Ga2CrSbO8(001) surface [Cc] by ML-r²SCAN+U => surface energy 1.00 J/m²
Na5LaZnW2O11 [P1], (01-1) surface by an ML model of the study of adsorption in HSE06 (starting from r²SCAN's structures) => H2O adsorption energy (HSE06) -0.92 eV
ordered In0.875Al0.125As [P2_13], temperature: 300 by ML-r²SCAN+rVV10 => direction-averaged phonon thermal conductivity of the isotopically pure crystal at 300 K from the Boltzmann transport equation with r2SCAN 12.5 W/(m·K)
Y3Pt7Si4 [Im-3m] by ML-DFT-r2SCAN => E_f -1.17 eV atom⁻¹
magnesium silicide (110) [Fm-3m]/silver chloride (100) [Fm-3m] heterojunction by ML-r²SCAN+rVV10 with HSE06 band edges => VBM of Mg2Si relative to AgCl 2.12 eV
Sc3InCN [P-3m1], neutral vacancy on the C sublattice, in the carbon-rich limit by ML-DFT-r2SCAN => defect formation enthalpy ΔH_f 0.80 eV
iridium oxide (100) [P4_2/mnm] on an yttrium nitride (100) [Fm-3m] substrate by ML-r²SCAN+rVV10 (remark: this method failed a lab check) => interface separation energy 1.70 J/m²
Sm0.6Sc0.4O1.5/4H-SiC gate stack by ML-r²SCAN with hybrid band edges (remark: a learned potential made the glass; this method failed a lab check; 4f levels left out) => CBM of Sm0.6Sc0.4O1.5 relative to 4H-SiC 0.06 eV